Compound  Symmetry  Functional  Plasma frequency [eV]
ZnIn₂Y₂  Ibam  ML-DFT (r2SCAN)  2.89
PrAl₁₁MoAu₃  R-3c  ML-DFT (r2SCAN)  3.15
Ti₄BIn₂  I4/m  ML-DFT (r2SCAN)  1.93
La₄CaSbH  Cmcm  ML-r2SCAN+rVV10  2.01
Mn₂Ir  P6₄22  ML-DFT (r2SCAN)  2.33
Nb₂YCo₄As₄  Pm  ML-DFT (r2SCAN)  1.28
Ca₆Bi₂₇Pd₂Pt₅  Ibam  ML-r2SCAN+rVV10  2.61
CrMo₃  Pmmn  ML-DFT (r2SCAN)  5.64
Co₄Rh₂GaSi  P-4m2  ML-DFT (r2SCAN)  5.08
Ca₂₁Zr₅In₇AgP₂₈Ru₇  P4mm  ML-DFT (r2SCAN)  2.16
Mg₄Rh₃Au  R-3m  ML-DFT (r2SCAN)  5.71
Lu9Ti9Si7P7  I4/m  ML-DFT (r2SCAN)  2.06
Ta2NbPt  P4/mmm  ML-DFT (r2SCAN)  5.56
Sc₆Ti₉Zn₄Fe₁₀Hg₆  P4mm  ML-DFT (r2SCAN)  2.79
RhAl4  Im-3m  ML-DFT (r2SCAN)  4.67
BiNd2O7  P4/nmm  ML-DFT (r2SCAN)  1.83